Estimates from a network trained on simulations for materials that may not exist:

Ni4Sb2O9 in P-3c1 was studied in ML-HSE06 hybrid DFT, where its αel equals 20 Å³ per formula unit.
Within ML-HSE06 hybrid DFT, CuZnMgSrO4 in C2/m is found to have an αel of 11 Å³ per formula unit.
Within ML-r2SCAN meta-GGA, Ti3Sn7S20 in Cmmm is found to have an αel of 85 Å³ per formula unit.
Within ML-HSE06 hybrid DFT, MnSnSO6 in P-31c is found to have an αel of 11 Å³ per formula unit.
Within ML-HSE06 hybrid DFT, RbGaTiO4 in Cm is found to have an αel of 11 Å³ per formula unit.
Within ML-r²SCAN and r²SCAN+rVV10, Cd9BeCs6S13 in Ibam is found to have an αel of 79 Å³ per formula unit.
CsUCl6 in R-3 was studied in ML-r²SCAN+U and HSE06, where its αel equals 23 Å³ per formula unit.
Within ML-HSE06 hybrid DFT, In2Yb2Ca4SbBr11 in Imm2 is found to have an αel of 72 Å³ per formula unit.